Values estimated by a neural network (not simulated directly)

We ran ML-r²SCAN+rVV10 on Mo₂SnO₇ (space group No. 14) and found that its cohesive energy is 5.6 eV/atom.
When RaCu(CO3)F2 (space group P63/m) is calculated with ML-r²SCAN, the cohesive energy is 5.3 eV/atom.
We ran ML-r²SCAN on Mg2Sc3 (space group Cmcm) and found that its cohesive energy is 3.1 eV/atom.
When TaCrBe2 (space group Ama2) is calculated with ML-r²SCAN, the cohesive energy is 4.8 eV/atom.
When BiAgSeS (space group No. 11) is calculated with ML-r²SCAN+rVV10, the cohesive energy is 3.2 eV/atom.
We ran ML-r²SCAN on Sn₂Sc₅As (space group No. 140) and found that its cohesive energy is 4.5 eV/atom.
We ran ML-r²SCAN+rVV10 on PtNiS₂Cl₂ (space group No. 166) and found that its cohesive energy is 4.0 eV/atom.
We ran ML-r²SCAN on MgPtIn2 (space group Amm2) and found that its cohesive energy is 3.6 eV/atom.
When CaBi₂O₆ (space group No. 60) is calculated with ML-r²SCAN, the cohesive energy is 4.1 eV/atom.
We ran ML-r²SCAN on Ti₂ZrHf₆ (space group No. 191) and found that its cohesive energy is 5.9 eV/atom.
We ran ML-r²SCAN on Mn₃BeCa₈Ge₈O₄S₂₄ (space group No. 82) and found that its cohesive energy is 4.4 eV/atom.
We ran ML-r²SCAN on Zn₂RuSc (space group No. 123) and found that its cohesive energy is 3.7 eV/atom.